Machine-learning estimates, not calculations

{"compound": "monoclinic HfO2", "space_group": "P2_1/c", "system": "interstitial K atom neighboring O-site F", "method": "estimated DFT-HSE06", "E_bind for Fermi level at the host's own trapped hole's level (> 0 is attractive) [eV]": -0.14}